Learned estimates of DFT results.

| Crystal | Space group | Method | Shear modulus [GPa] |
|---|---|---|---|
| GeDy2Te4 | C2/m | ML-r²SCAN | 20.4 |